Machine-learning estimates, not calculations

Crystal & Symmetry & Case & Theory & Migration barrier [eV] \\
\hline
hexagonal La$_{2}$O$_{3}$ & P$\bar{3}$m1 & diffusion of the C$_\text{O}$-V$_\text{O}$ complex, q=+2 & estimated r2SCAN & 1.02 \\